Within ML-DD-RSH-CAM, O incorporated on the As sublattice (O_As) in CaGa2As2 (space group R-3m) (remark: further charges may be stable) is found to have a transition level above valence band (+1/0) of 0.01 eV. the GaAsSb (Sb fraction 0.6875)–AlGaSb (Al fraction 0.25) heterointerface on a (001) In0.3125Al0.375Ga0.3125As0.6875Sb0.3125 substrate was studied in ML-HSE06 with spin–orbit coupling (remark: this method failed a lab check), where its hole barrier from the first layer into the second equals -0.15 eV. Within ML-r²SCAN, a Tl3Ir/HfO2 gate stack, with 4.5 O/nm² at the interface (remark: a learned potential made the glass) is found to have a unrelaxed work of separation of 1.91 J/m². a-(SiO2)0.494(TiO2)0.382(La2O3)0.079(Al2O3)0.045 was studied in ML-r2SCAN+rVV10 (remark: a learned potential made the glass), where its Young's modulus equals 81 GPa. the CdMgTe (Cd fraction 0.75)–CdMgTe (Cd fraction 0.5) heterointerface on a (001) CdTe substrate was studied in ML-HSE06 with spin–orbit coupling (remark: this method failed a lab check), where its electron barrier from the first layer into the second equals 0.25 eV. Within ML-r2SCAN+U, Ba5Pu8V3O27 (space group C2/c) (at a temperature of 300 K) is found to have an isotopically pure lattice thermal conductivity of 2.16 W/(m K). Within ML-r2SCAN with HSE06's shift, a-(TiO2)0.663(Nb2O5)0.175(ZrO2)0.133(Ga2O3)0.03 (remark: a learned potential made the glass; this method failed a lab check) is found to have a predicted Tauc gap of 4.10 eV. Within ML-PBE0, Zr3GeO8 (space group I-42m) is found to have a static permittivity of 22.6. Rb2ZnSnS4 (space group I-4) was studied in ML-r²SCAN, where its shear modulus equals 12.0 GPa. Within ML-r²SCAN, ZrTiGe2Sb2 (space group P63mc) is found to have a predicted band gap of 0.00 eV. Within ML-r2SCAN+U, LaScO3 (space group Pnma) (at 300 K) is found to have an isotopically pure lattice thermal conductivity of 5.1 W/(m K). Se migration by the vacancy mechanism in Pb2Sn3Se8 (space group C2/m) (charge: -2, path: the easiest) was studied in ML-HSE06 on a learned potential's paths, where its migration barrier equals 0.91 eV.